However they are worded, all statements below give machine-learned estimates of the named method's results, not calculations or measurements. Some random noise has been added.

For a vacancy left by a missing O atom and Ba occupying one Y site side by side in bixbyite Y2O3, the pair binding energy (neutral charge states, negative if unbound) expected from estimated HSE06 is 5.0 eV.
Next is the first-neighbour pair formed by Cd substituting for Sn and one Sr atom in place of a host Sn atom in SnO (P4/nmm), where estimated HSE06 puts the complex binding energy (sum of the two neutral formation energies minus that of the neutral pair) at 0.3 eV.
Here the neutral complex binding energy for a vacant O site with one Fe atom in place of a host Al atom as its nearest neighbour in rhombohedral LaAlO3 is given by estimated HSE06 as 1.24 eV.
The value we adopt for the estimated HSE06 defect binding energy (pair and separate parts all uncharged, positive means bound) of CdTe (F-43m) containing Bi occupying one Te site and one As atom in place of a host Cd atom as nearest neighbours is about 1.85 eV.
The table lists the estimated HSE06 neutral binding energy (referenced to the two isolated neutral defects, positive if pairing is favoured) for substitutional F on the O site immediately neighbouring Pd at an interstitial site in θ-Al2O3 as 1.1 eV.
Density functional theory with estimated HSE06 puts the neutral complex binding energy for interstitial Au paired with W substituting for C at nearest-neighbour distance in C (Fd-3m) at 1.64 eV.
[estimated HSE06] The pair dissociation energy (energy needed to split the neutral pair into isolated neutral defects) for a defect pair in LaAlO3 (R-3c) with Mn at a site normally held by Al next to an empty Al lattice site is 1.0 eV.
The defect binding energy (pair and separate parts all uncharged, positive means bound) for interstitial Ni with Br at a site normally held by O as its nearest neighbour in BeO (P63mc), according to estimated HSE06, is 0.1 eV.
The predicted binding energy (neutral pair relative to its separate neutral parts, positive if bound) for a vacant Te site and substitutional Al on the Te site on neighbouring sites in monolayer MoTe2, using estimated HSE06, is about 0.1 eV.
Q: What is the estimated HSE06 pair binding energy (energy of the isolated neutral defects minus that of the neutral pair) for Cl at an interstitial site and one O atom in an interstitial position in adjacent positions in the BeO lattice? A: 1.3 eV.
According to estimated HSE06, the pair stabilization energy (energy saved by combining two neutral defects into a neutral complex) for wurtzite AlN with the Zr interstitial sitting right next to the Ta_i defect equals 1.5 eV.
If estimated HSE06 is used for interstitial Nb immediately neighbouring the Sb-on-Y substitution in bixbyite Y2O3, the resulting binding energy (separated minus paired, all defects neutral) is 3.0 eV.
